Estimates for ideal, clean interfaces

## CsCl-type NdCd (100) grown on cubic KHgF3 (110)
ML-predicted r2SCAN+rVV10 results
remark: this method failed a lab check: work of separation
work of separation: 4.4 J/m²

## perovskite CaSnO3 (010) grown on tetragonal ThOS (001)
ML-predicted r2SCAN+rVV10 results
work of separation: 1.2 J/m²

## P63/mmc Ta2AlC(0001) on P3121 Se(10-10)
ML-predicted r2SCAN+rVV10 results
remark: this method failed a lab check: work of separation
work of separation: 4.1 J/m²

## P63/mmc Zn(0001) on Pm-3m Fe4N(111)
ML-predicted r2SCAN+rVV10 results
work of separation: 3.4 J/m²

## monoclinic VS4 (010) grown on NaCl-type LuN (100)
ML-predicted r2SCAN+rVV10 results
work of separation: 0.6 J/m²

## Fd-3m Lu2Ti2O7(100) on I-42d CdSnP2(110)
ML-predicted r2SCAN+rVV10 results
work of separation: 0.8 J/m²

## fcc Rh (100) grown on β-NaN3 (01-12)
ML-predicted r2SCAN+rVV10 results
remark: this method failed a lab check: work of separation
work of separation: 0.9 J/m²

## body-centered tetragonal In (110) grown on rhombohedral KLaO2 (10-14)
ML-predicted r2SCAN+rVV10 results
remark: this method failed a lab check: work of separation
work of separation: 0.6 J/m²

## Pm-3m Cu3Au(111) on Pm-3m SrMnO3(111)
ML-predicted r2SCAN+rVV10 results
remark: this method failed a lab check: work of separation
work of separation: 1.8 J/m²

## cubic NiMnSb (100) grown on rhombohedral Ti8C5 (01-12)
ML-predicted r2SCAN+rVV10 results
work of separation: 3.3 J/m²

## fluorite-type NiSi2 (110) grown on CsCl-type PrHg (110)
ML-predicted r2SCAN+rVV10 results
work of separation: 2.5 J/m²

## cubic Laves phase YNi2 (100) grown on CsCl-type YbPd (110)
ML-predicted r2SCAN+rVV10 results
work of separation: 2.4 J/m²

## Fm-3m Pd(111) on R-3m PtTe(0001)
ML-predicted r2SCAN+rVV10 results
work of separation: 2 J/m²

## anti-ThCr2Si2-type Gd2BiO2 (103) grown on β-Mo2N (100)
ML-predicted r2SCAN+rVV10 results
work of separation: 2 J/m²

## hexagonal Cr2AlC (0001) grown on hexagonal WSe2 (0001)
ML-predicted r2SCAN+rVV10 results
remark: this method failed a lab check: work of separation
work of separation: 1.5 J/m²

## fcc Co (110) grown on monoclinic TiS3 (001)
ML-predicted r2SCAN+rVV10 results
remark: this method failed a lab check: work of separation
work of separation: 2.3 J/m²

## D022 NbGa3 (101) grown on CsCl-type TbZn (100)
ML-predicted r2SCAN+rVV10 results
work of separation: 3.2 J/m²

## Cmcm Hf3AlN(010) on Fmmm Rb2P3(001)
ML-predicted r2SCAN+rVV10 results
remark: this method failed a lab check: work of separation
work of separation: 0.6 J/m²

## cubic CoCr2O4 (110) grown on orthorhombic SrN6 (011)
ML-predicted r2SCAN+rVV10 results
work of separation: 1.2 J/m²

## tetragonal CuGaS2 (110) grown on orthorhombic MgGeN2 (010)
ML-predicted r2SCAN+rVV10 results
work of separation: 0.9 J/m²

## bcc Na (100) grown on cubic FeNi3 (111)
ML-predicted r2SCAN+rVV10 results
work of separation: 1.5 J/m²

## hexagonal Mg (0001) grown on rhombohedral Bi2Te3 (0001)
ML-predicted r2SCAN+rVV10 results
remark: this method failed a lab check: work of separation
work of separation: 0.6 J/m²

## monoclinic Ni3Sn4 (100) grown on α-W (110)
ML-predicted r2SCAN+rVV10 results
work of separation: 3.6 J/m²

## ε-ZnO2H2 (001) grown on hexagonal BaNiO3 (11-20)
ML-predicted r2SCAN+rVV10 results
work of separation: 1.1 J/m²